Learned estimates of DFT results for real and hypothetical materials (not first-principles results)

crystal  space group  system  functional  remark  result
amorphous SiO2/HfO2 with an oxide layer of 50% Ba and 50% Ga  -  -  ML-r2SCAN meta-GGA  a learned potential made the glass; this method failed a lab check; the HfO2 is largely crystalline  Vth change -0.747 V
cubic CoAs3  Im-3  calculated at 300 K  ML-r2SCAN meta-GGA  -  isotopically pure κ_ph 24.2 W/mK
RbTmS2(0001)/rubidium calcium fluoride (110) interface  -  -  ML-r²SCAN+rVV10 with HSE06 band edges  4f levels left out  barrier height for holes going from RbTmS2 to RbCaF3 6.14 eV
orthorhombic Ca2PtGe2  Immm  (0 1 3) slab  ML-r2SCAN meta-GGA  -  surface energy 0.88 J m-2
VBa on amorphous ZrO2  -  -  ML-r2SCAN meta-GGA  a learned potential made the glass  W_sep (unrelaxed) 2.79 J m-2
BaBr2  Fm-3m  -  ML-HSE06 hybrid DFT  -  electronic dielectric constant 3.15
cubic Ag2As  Fm-3m  -  ML-r2SCAN meta-GGA  -  mean linear CTE at room temperature 20.2 ppm/K
tetragonal BaRuRhP2  I-4m2  -  ML-r2SCAN meta-GGA  -  formation energy -1.11 eV per atom
In0.625Ga0.375As0.5625P0.4375/In0.4375Al0.5625P0.625Sb0.375 heterostructure grown on InP(001)  -  -  ML-HSE06 + SOC  this method failed a lab check  barrier height for holes going from In0.625Ga0.375As0.5625P0.4375 to In0.4375Al0.5625P0.625Sb0.375 -0.15 eV
a-Ge0.21Si0.17Te0.25S0.37  -  -  ML-r²SCAN+D3  a learned potential made the glass  formation energy -0.27 eV per atom
ZrCu2S4 bilayer  -  -  ML-r²SCAN+rVV10  this method failed a lab check  work of separation 0.357 J m-2
BeCN2  I-42d  Mg on Be's site  ML-HSE06 hybrid DFT  further charges may be stable  (-1/0) defect level above the top of the valence band 4.99 eV
amorphous Al89Te11 oxide  -  -  ML-r2SCAN meta-GGA  a learned potential made the glass  ε(0) 9.5
YPt3(100)/calcium sulfate (010) interface  -  -  ML-r²SCAN+rVV10  this method failed a lab check  work of separation 0.61 J m-2
PbBi8Se  Imm2  -  ML-r²SCAN+rVV10  -  Drude plasma frequency 1.89 eV
a-SiMgOxNy (Si:Mg = 85:15, O:N = 82:18)  -  -  ML-r2SCAN meta-GGA  a learned potential made the glass  predicted E_gap (incl. tail states) 3.83 eV